Machine-learning estimates, not calculations

At the estimated r2SCAN+rVV10 level, the P-3m1 Sc2C(01-11)/Im-3m W(100) interface shows a work per unit area to separate the interface into two free surfaces of 5.1 J m⁻².

At the estimated r2SCAN+rVV10 level, the C2/m Ni3Sn4(100)/Pnma BaCO3(001) interface (remark: this method failed a lab check: work of separation) shows a work per unit area to separate the interface into two free surfaces of 0.9 J m⁻².

According to estimated r2SCAN+rVV10, the Cmcm ZrSi2(010)/P4/mmm CuAu(001) interface has a work per unit area to separate the interface into two free surfaces of 3.5 J m⁻².

According to estimated r2SCAN+rVV10, the P63/mmc Tb(10-11)/Im-3m W(100) interface has a work per unit area to separate the interface into two free surfaces of 4.1 J m⁻².

According to estimated r2SCAN+rVV10, the I4/mmm Pt2Si(101)/Pm-3m TiRu(100) interface has a work per unit area to separate the interface into two free surfaces of 4.1 J m⁻².

At the estimated r2SCAN+rVV10 level, I4/mcm Ta2Si(211) on Fm-3m TiC(100) shows a work per unit area to separate the interface into two free surfaces of 3.2 J m⁻².

According to estimated r2SCAN+rVV10, the P63/mmc Zr(10-10)/I4/mmm TiAl3(001) interface has a work per unit area to separate the interface into two free surfaces of 3.7 J m⁻².

At the estimated r2SCAN+rVV10 level, C2/m CoGe(001) on Pnnm FeSe2(101) (remark: this method failed a lab check: work of separation) shows a work per unit area to separate the interface into two free surfaces of 2 J m⁻².

According to estimated r2SCAN+rVV10, the I4/mcm Hf2Si(101)/Pm-3m YZn(110) interface has a work per unit area to separate the interface into two free surfaces of 2.7 J m⁻².

According to estimated r2SCAN+rVV10, the Pmmn Cu3Al(001)/Pnma LaAsTe(001) interface (remark: this method failed a lab check: work of separation) has a work per unit area to separate the interface into two free surfaces of 1.4 J m⁻².

At the estimated r2SCAN+rVV10 level, Fm-3m Pd(100) on I4/mmm Bi2O2Te(112) (remark: this method failed a lab check: work of separation) shows a work per unit area to separate the interface into two free surfaces of 2 J m⁻².

According to estimated r2SCAN+rVV10, Pm-3m YbHg(110) on Fd-3m YPt2(111) has a work per unit area to separate the interface into two free surfaces of 2.8 J m⁻².

At the estimated r2SCAN+rVV10 level, P-3m1 Sc2C(0001) on Cmcm ScGe2(010) shows a work per unit area to separate the interface into two free surfaces of 3.3 J m⁻².

According to estimated r2SCAN+rVV10, the P4/mbm V3B2(100)/Fm-3m LiBr(110) interface (remark: this method failed a lab check: work of separation) has a work per unit area to separate the interface into two free surfaces of 1.2 J m⁻².

At the estimated r2SCAN+rVV10 level, the Pm-3m TiIr3(100)/Pm-3n Nb3Sn(100) interface shows a work per unit area to separate the interface into two free surfaces of 5.4 J m⁻².

According to estimated r2SCAN+rVV10, the CuPd(110)/Zr-terminated Zr2SnC(0001) (211 MAX type) interface (remark: this method has passed no lab check, and failed one on pairs that react) has a reversible work per unit area to separate the interface into two free surfaces of 4.4 J m⁻².

At the estimated r2SCAN+rVV10 level, Pmmn RuB2(001) on Pnma IrSi(010) shows a work per unit area to separate the interface into two free surfaces of 3.6 J m⁻².

According to estimated r2SCAN+rVV10, Pm-3m LaCd(100) on C2/m CuAl(001) has a work per unit area to separate the interface into two free surfaces of 2.8 J m⁻².

At the estimated r2SCAN+rVV10 level, the C2/m Ni3Sn4(100)/Fm-3m Cu(111) interface shows a work per unit area to separate the interface into two free surfaces of 2.6 J m⁻².

According to estimated r2SCAN+rVV10, Pmmn RuB2(110) on I-42d CuInS2(101) (remark: this method failed a lab check: work of separation) has a work per unit area to separate the interface into two free surfaces of 1.5 J m⁻².

At the estimated r2SCAN+rVV10 level, the R-3m KYS2(0001)/Fm-3m K2O(111) interface shows a work per unit area to separate the interface into two free surfaces of 0.8 J m⁻².

At the estimated r2SCAN+rVV10 level, the Sc(0001)/TaSi2(10−11) (C40 type) interface (remark: this method has passed no lab check, and failed one on pairs that react) shows a reversible work per unit area to separate the interface into two free surfaces of 3.3 J m⁻².

At the estimated r2SCAN+rVV10 level, the P63/mmc Ti2GaN(0001)/Fm-3m ZrC(100) interface shows a work per unit area to separate the interface into two free surfaces of 3.8 J m⁻².

According to estimated r2SCAN+rVV10, the CuAu(101)/LiCl(110) (rock salt type) interface (remark: this method failed a lab check: a work of adhesion's change between two substrates) has a reversible work per unit area to separate the interface into two free surfaces of 0.5 J m⁻².